amorphous 69.9SiO2·15.3La2O3·7.4Al2O3·7.4TiO2 by ML-HSE (remark: a learned potential made the glass) → estimated gap with tail states 5.12 eV
a-Ga27Sb11Te47Se15 by ML-HSE (remark: a learned potential made the glass) → estimated gap without tail states 1.66 eV